Estimates for ideal, clean interfaces

{"formula": "Fm3̄m Ir(110) covered by P4₂/mnm MoO₂(100)", "xc": "ML-r²SCAN+rVV10", "work of separation (WoS) [J/m^2]": 2.8}
{"formula": "I4/mmm Ba₂HfS₄(110) covered by R3̄m SrCN₂(112̄0)", "xc": "ML-r²SCAN+rVV10", "work of separation (WoS) [J/m^2]": 0.6}
{"formula": "Fm-3m AcH2(111) on P63/mmc Dy(10-11)", "xc": "ML-r²SCAN+rVV10", "work of separation (WoS) [J/m^2]": 1.5}
{"formula": "Cmmm CdUO₄(010) covered by Pm3̄m HfRu(110)", "xc": "ML-r²SCAN+rVV10", "remark": "this method failed a lab check: work of separation", "work of separation (WoS) [J/m^2]": 2.5}
{"formula": "P2₁/m ZrTe₃(101̄) covered by Pm3̄m LuPd(110)", "xc": "ML-r²SCAN+rVV10", "work of separation (WoS) [J/m^2]": 1.9}
{"formula": "Fd3̄m Ca₂Nb₂O₇(110) covered by Fd3̄m Bi₂Ir₂O₇(110)", "xc": "ML-r²SCAN+rVV10", "remark": "this method failed a lab check: work of separation", "work of separation (WoS) [J/m^2]": 2.4}
{"formula": "P6₂22 TaGe₂(0001) covered by P6₃/mmc Pm(0001)", "xc": "ML-r²SCAN+rVV10", "work of separation (WoS) [J/m^2]": 3}
{"formula": "Pnma Cd₂GeAs₄(100) covered by P3̄m1 SiTe₂(0001)", "xc": "ML-r²SCAN+rVV10", "remark": "this method failed a lab check: work of separation", "work of separation (WoS) [J/m^2]": 0.4}
{"formula": "P42/nmc Nb4O5(100) on F-43m ZnSe(110)", "xc": "ML-r²SCAN+rVV10", "remark": "this method failed a lab check: work of separation", "work of separation (WoS) [J/m^2]": 1.8}
{"formula": "R-3m HgIn(01-12) on Cmcm ZrSi2(001)", "xc": "ML-r²SCAN+rVV10", "work of separation (WoS) [J/m^2]": 1.5}
{"formula": "P4/mmm TaRu(101) on Fm-3m Rb2O(110)", "xc": "ML-r²SCAN+rVV10", "remark": "this method failed a lab check: work of separation", "work of separation (WoS) [J/m^2]": 1.6}
{"formula": "I4/m Hf₅Te₄(100) covered by I4/mcm CuAl₂(101)", "xc": "ML-r²SCAN+rVV10", "work of separation (WoS) [J/m^2]": 1.1}
{"formula": "I4/mmm Pa(101) covered by R3m NiS(112̄0)", "xc": "ML-r²SCAN+rVV10", "work of separation (WoS) [J/m^2]": 4.2}
{"formula": "Pnma NiGe(001) on Pbam Ti9Se2(010)", "xc": "ML-r²SCAN+rVV10", "work of separation (WoS) [J/m^2]": 2.3}
{"formula": "Pm3̄m ZrRh₃(110) covered by C2/m Sr₂Ru₃O₁₀(100)", "xc": "ML-r²SCAN+rVV10", "work of separation (WoS) [J/m^2]": 3.4}
{"formula": "Pm-3m Fe4N(110) on I4/mcm Pt3Ge(112)", "xc": "ML-r²SCAN+rVV10", "work of separation (WoS) [J/m^2]": 4.2}
{"formula": "Co(0001) on KCl(001) (rock salt structure)", "xc": "ML-r²SCAN+rVV10", "remark": "this method failed a lab check: a work of adhesion's change between two substrates", "interfacial cleavage energy [J/m^2]": 0.5}
{"formula": "P6₃/mmc Ta₃AlC₂(0001) covered by Cmcm BaPd(010)", "xc": "ML-r²SCAN+rVV10", "work of separation (WoS) [J/m^2]": 1.4}
{"formula": "P4/nmm WO₃(001) covered by Fd3̄m YIr₂(100)", "xc": "ML-r²SCAN+rVV10", "remark": "this method failed a lab check: work of separation", "work of separation (WoS) [J/m^2]": 2.8}
{"formula": "P3̄m1 Ni₂In₃(0001) covered by Cmcm ScSi(001)", "xc": "ML-r²SCAN+rVV10", "work of separation (WoS) [J/m^2]": 2.1}
{"formula": "Fm-3m PtIn2(110) on R-3m NaRhO2(10-14)", "xc": "ML-r²SCAN+rVV10", "remark": "this method failed a lab check: work of separation", "work of separation (WoS) [J/m^2]": 1.5}
{"formula": "Pna2₁ MgSiN₂(010) covered by Pm3̄m RuAl(110)", "xc": "ML-r²SCAN+rVV10", "remark": "this method failed a lab check: work of separation", "work of separation (WoS) [J/m^2]": 2.3}
{"formula": "Zn(0001) on Pd2Si(10−11) (Fe2P structure)", "xc": "ML-r²SCAN+rVV10", "remark": "this method has passed no lab check, and failed one on pairs that react", "interfacial cleavage energy [J/m^2]": 2.1}
{"formula": "Fddd RuAl₂(001) covered by Cmce KO(111)", "xc": "ML-r²SCAN+rVV10", "work of separation (WoS) [J/m^2]": 0.6}